These calculated values have been blurred a little, so none is exact.

As for the Al₀.₅₆₂₅Ga₀.₄₃₇₅P–Al₀.₀₆₂₅Ga₀.₉₃₇₅P heterointerface, (001) orientation, at the in-plane lattice constant of GaP, the hole barrier from the first layer into the second with approximate HSE06+SOC comes out at -0.3 eV.
Using approximate HSE06+SOC, we find that the hole barrier from the first layer into the second for Al0.4375Ga0.5625As/GaAs on GaAs(110) is -0.53 eV.
According to approximate dielectric-dependent hybrid+SOC, the hole barrier from the first layer into the second for the β-Al₀.₅In₀.₂₅Ga₁.₂₅O₃–β-Ga₂O₃ heterointerface, (2̄01) orientation, at the in-plane lattice constant of β-Al₁.₂₅In₀.₂₅Ga₀.₅O₃ (remark: this method failed a lab check: barrier for holes) equals about 0.22 eV.
Approximate HSE06+SOC hole barrier from the first layer into the second for In0.8125Al0.1875As/In0.6875Al0.3125P on InP(001): about 0.5 eV.
